Estimated by a model fitted to DFT

ML-r2SCAN+rVV10 gives HfB$_2$(0001) deposited on KrF$_2$(112) (remark: this method failed a lab check: work of separation) a work of separation W$_{sep}$ of 8.05 J m-2.
ML-r2SCAN+rVV10 predicts that Fe$_2$B(101) deposited on Si(100) (remark: this method failed a lab check: work of separation) has a work of separation W$_{sep}$ of 3.41 J m-2.
ML-r2SCAN+rVV10 predicts that Ba$_2$PCl(0001) deposited on AlO$_2$H(100) has a work of separation W$_{sep}$ of 0.28 J m-2.
ML-r2SCAN+rVV10 predicts that F-43m GaN(100) on P-4m2 InGaSb2(100) [zincblende (110)] has a work of separation W$_{sep}$ of 2.1 J m-2.
ML-r2SCAN+rVV10 gives P63/mmc Mg(0001) on P63mc PbI2(0001) [4H polytype] (remark: this method failed a lab check: work of separation) a work of separation W$_{sep}$ of 0.15 J m-2.
ML-r2SCAN+rVV10 gives Pd$_7$Se$_2$(001) deposited on IrGe(011) a work of separation W$_{sep}$ of 2.53 J m-2.
ML-r2SCAN+rVV10 predicts that PdHg(110) deposited on Ga(111) has a work of separation W$_{sep}$ of 2.01 J m-2.
ML-r2SCAN+rVV10 predicts that CuFeO$_2$(01-12) deposited on CaMg$_2$N$_2$(0001) has a work of separation W$_{sep}$ of 1.39 J m-2.
ML-r2SCAN+rVV10 predicts that Pt(111) deposited on NdPt$_2$(100) has a work of separation W$_{sep}$ of 3.85 J m-2.
ML-r2SCAN+rVV10 predicts that NbP(001) deposited on Zr(10-10) has a work of separation W$_{sep}$ of 4.45 J m-2.
ML-r2SCAN+rVV10 gives Sc(0001) on Li2O(110) (antifluorite structure) (remark: this method failed a lab check: a work of adhesion's change between two substrates) a work of separation W$_{sep}$ of 1.62 J m-2.
ML-r2SCAN+rVV10 predicts that WSi$_2$(001) deposited on Ta$_2$C(01-11) has a work of separation W$_{sep}$ of 3.76 J m-2.
ML-r2SCAN+rVV10 predicts that I4/mcm Mo5Si3(110) on Pm-3m LaMg(111) has a work of separation W$_{sep}$ of 2.71 J m-2.
ML-r2SCAN+rVV10 predicts that Cu(110) deposited on YScO$_3$(110) (remark: this method failed a lab check: work of separation) has a work of separation W$_{sep}$ of 1.18 J m-2.
ML-r2SCAN+rVV10 predicts that ScSi(010) deposited on In(101) has a work of separation W$_{sep}$ of 1.53 J m-2.
ML-r2SCAN+rVV10 predicts that Pm-3m PrCd(100) on I41/a SrMoO4(001) (remark: this method failed a lab check: work of separation) has a work of separation W$_{sep}$ of 2.28 J m-2.
ML-r2SCAN+rVV10 gives Im-3m Fe(100) on P6/mmm HfB2(10-11) a work of separation W$_{sep}$ of 4.26 J m-2.
ML-r2SCAN+rVV10 gives ZrSi(010) deposited on Ba$_2$Bi$_2$O$_5$(100) (remark: this method failed a lab check: work of separation) a work of separation W$_{sep}$ of 1.06 J m-2.
ML-r2SCAN+rVV10 predicts that Pd$_2$B(110) deposited on RbSmS$_2$(0001) (remark: this method failed a lab check: work of separation) has a work of separation W$_{sep}$ of 0.62 J m-2.
ML-r2SCAN+rVV10 gives Cmcm ZrGe2(001) on C2/m Al2O3(100) (remark: this method failed a lab check: work of separation) a work of separation W$_{sep}$ of 0.45 J m-2.
ML-r2SCAN+rVV10 gives TaN(10-10) (P-62m) deposited on AgBr(110) (remark: this method failed a lab check: work of separation) a work of separation W$_{sep}$ of 1.98 J m-2.
ML-r2SCAN+rVV10 predicts that TaP(001) deposited on V$_2$C(010) has a work of separation W$_{sep}$ of 4.85 J m-2.
ML-r2SCAN+rVV10 gives Li(110) deposited on VNi$_3$(101) a work of separation W$_{sep}$ of 2.73 J m-2.
ML-r2SCAN+rVV10 predicts that Fm-3m ScS(100) on R-3 SbI3(10-11) (remark: this method failed a lab check: work of separation) has a work of separation W$_{sep}$ of 0.76 J m-2.